Estimates from a network trained on simulations for possibly hypothetical materials (not calculations)

We ran ML-r²SCAN on the Nb4N5/O-terminated diamond(111) contact and found that its energy per unit interface area is -4.61 J m⁻².
When La2SePo(10-14) (R-3m, No. 166) is calculated with ML-r²SCAN, the r²SCAN adsorption energy of S is -1.93 eV.
When the Y_i defect in Sr2YAg5Se6 (C2/m, No. 12) is calculated with ML-DD-RSH-CAM (remark: further charges may be stable), the (+/0) level relative to the valence band maximum is 2.02 eV.
We ran ML-HSE06 with spin–orbit coupling on the In0.0625Ga0.9375As0.125P0.875/GaP0.0625As0.9375 heterojunction grown on GaAs(001) (remark: this method failed a lab check) and found that its CBM of GaAs0.9375P0.0625 relative to In0.0625Ga0.9375As0.125P0.875 is -0.10 eV.
We ran ML-r²SCAN on YBiPd2O5 (C2, No. 5) and found that its valence-band hole effective mass is 1.91 m0.
When the Ir(001)/V-terminated SrVO3(001) (cubic perovskite type) interface is calculated with ML-r2SCAN+rVV10 (remark: this method failed a lab check), the work of separation is 2.34 J m⁻².
When TiAl40In7(001) (Cm, No. 8) is calculated with an ML model of the study of adsorption in HSE06+D4 (starting from r2SCAN's structures), the ΔE_ads of H (HSE06-D4) is 0.12 eV.
When an Ag4SiO4(101) [P42/n]/AlP(110) [F-43m] junction is calculated with ML-r2SCAN+rVV10 with HSE06 band edges, the VBM of Ag4SiO4 relative to AlP is -0.37 eV.
We ran ML-DD-RSH-CAM on the F_O defect in zinc(II) oxide (Fm-3m, No. 225) (remark: further charges may be stable) and found that its (+/0) level relative to the valence band maximum is 3.83 eV.
We ran ML-r2SCAN+rVV10 on melt-quenched amorphous Te0.51Ge0.25Ga0.24 (remark: a learned potential made the glass) and found that its formation energy relative to the pure elements is -0.12 eV atom⁻¹.
We ran ML-r²SCAN on amorphous SiO2/HfO2 with a mixed-oxide dipole layer (50% B, 50% Pm) (remark: a learned potential made the glass; this method failed a lab check; the HfO2 is largely crystalline) and found that its threshold voltage shift ΔVth is -0.371 V.
When SrRu2GeN (Cmcm, No. 63) is calculated with ML-r²SCAN, the shear modulus is 66 GPa.
When MgMo3N2(10-10) (P63/mmc, No. 194) is calculated with ML-r²SCAN, the r²SCAN adsorption energy of H is -1.04 eV.
When the In0.0625Al0.4375Ga0.5Sb/Al0.3125In0.6875P heterojunction grown on GaSb(110) is calculated with ML-HSE06 with spin–orbit coupling (remark: this method failed a lab check), the VBM of In0.0625Al0.4375Ga0.5Sb relative to In0.6875Al0.3125P is 0.77 eV.
We ran ML-HSE on the Bi_i defect in MgBi2O4 (P42/mbc, No. 135) (remark: further charges may be stable) and found that its (+/0) level relative to the valence band maximum is 2.63 eV.
When the Ni2P/AlN(0001) contact is calculated with ML-r2SCAN with HSE06 band edges (remark: this method failed a lab check), the Ec − EF at the interface is 2.57 eV.
When CsH3PO3F (P21/c, No. 14) is calculated with ML-r²SCAN, the enthalpy of formation is -1.79 eV atom⁻¹.
We ran ML-r2SCAN+rVV10 with HSE06 band edges on SnS(100) [Pnma] contacted by LaCu2(0001) [P6/mmm] (remark: this method failed a lab check) and found that its Ec − EF at the interface is 0.23 eV.
We ran ML-r2SCAN+rVV10 with HSE06 band edges on the NiAl(110)/BeAl2O4(100) (olivine type) interface and found that its Ec − EF at the interface is 4.79 eV.
We ran ML-r²SCAN on In3SbSe2 (Immm) and found that its enthalpy of formation is -0.43 eV atom⁻¹.
We ran ML-HSE on ScPSe3S (P2/c, No. 13) and found that its low-frequency dielectric constant is 9.1.
We ran ML-r2SCAN+rVV10 on melt-quenched amorphous Te0.84La0.11Ge0.05 (remark: a learned potential made the glass) and found that its formation energy relative to the pure elements is -0.16 eV atom⁻¹.
When the V_Cd[0] defect in CdIn4As4S (R3m, No. 160) (in the cadmium-rich limit) is calculated with ML-r²SCAN, the E_f is 2.52 eV.
When monolayer WS2 on VN(100) is calculated with ML-r2SCAN+rVV10 with HSE06 band edges (remark: this method failed a lab check), the Ec − EF at the interface is 0.30 eV.